crystal, symmetry, system, method, remark, result
NaSb₃F₁₀, "Pmm2, orthorhombic", Sbᵢ, ML-r²SCAN with HSE06 band edges, further charges may be stable, (0/−) charge transition level above the VBM 3.61 eV
Ca₂FeGa₁₀, "Pma2, orthorhombic", -, ML-r²SCAN, -, bulk elastic modulus 64 GPa
Ca₃Mo deposited on a-SiO₂, -, -, ML-r²SCAN, a learned potential made the glass; this method failed a lab check, effective work function (EWF) 3.01 eV
SmRu2Nb2, Pnma, (101) surface, ML-r²SCAN, -, surface energy σ 1.82 J/m²
Pt, -, isolated Ga impurity, ML-r²SCAN, -, E_sol relative to the pure solute element -1.84 eV
Au3In on InGaP2(110), -, -, ML-r²SCAN, -, specific interface energy γi 0.39 J/m²
CsErCdTe₃, "Cmcm, orthorhombic", Zr_Er, ML-r²SCAN+rVV10 with HSE06 band edges, further charges may be stable; 4f levels left out, (0/−) charge transition level above the VBM 1.97 eV
In0.4375Al0.5625As/Al0.1875Ga0.8125As0.125Sb0.875 on InP(110), -, -, ML-HSE06 + SOC, this method failed a lab check, valence band offset ΔEv (positive if lower in Al₀.₁₈₇₅Ga₀.₈₁₂₅As₀.₁₂₅Sb₀.₈₇₅) -1.02 eV